# A fitted model's guesses

| compound | theory | remark | formation energy [eV/atom] |
|---|---|---|---|
| silicon titanium oxynitride glass (Ti/(Si+Ti) = 0.11, N/(N+O) = 0.3) | ML-r2SCAN+rVV10 | a learned potential made the glass | -2.3 |
| Ta0.79Si0.11Ba0.1O2.29 glass | ML-r2SCAN+rVV10 | a learned potential made the glass | -3.1 |
| Te0.74Ge0.16P0.05S0.05 glass | ML-r2SCAN+rVV10 | a learned potential made the glass | 0.1 |
| Al0.8W0.15Ga0.05O1.72 glass | ML-r2SCAN+rVV10 | a learned potential made the glass | -2.9 |
| Al0.46Ti0.24Zr0.23Hf0.07O1.77 glass | ML-r2SCAN+rVV10 | a learned potential made the glass | -3.4 |
| Zn0.41In0.32Zr0.27O1.43 glass | ML-r2SCAN+rVV10 | a learned potential made the glass | -2.3 |
| Pb0.74Si0.11Bi0.08Ba0.07O1.15 glass | ML-r2SCAN+rVV10 | a learned potential made the glass | -1.6 |
| amorphous Mg60B26H14 at 2.165 g/cm³ | ML-r2SCAN+rVV10 | a learned potential made the glass | 0.1 |
| amorphous Si38Ta31Al31 oxide | ML-r2SCAN+rVV10 | a learned potential made the glass | -3.0 |
| Ge0.6Te0.4O2 glass | ML-r2SCAN+rVV10 | a learned potential made the glass | -1.5 |
| Ge0.56B0.44O1.78 glass | ML-r2SCAN+rVV10 | a learned potential made the glass | -2.1 |
| amorphous B41Te43S16 | ML-r2SCAN+rVV10 | a learned potential made the glass | -0.1 |
| Zn0.64Sn0.16Al0.12Si0.08O1.3 glass | ML-r2SCAN+rVV10 | a learned potential made the glass | -2.0 |
| amorphous W45B43Al12 | ML-r2SCAN | a learned potential made the glass | 0.0 |
| Te0.62Ca0.15Ti0.13Zr0.1O1.85 glass | ML-r2SCAN+rVV10 | a learned potential made the glass | -1.9 |
| Si0.67Ga0.26K0.07O1.77 glass | ML-r2SCAN+rVV10 | a learned potential made the glass | -2.7 |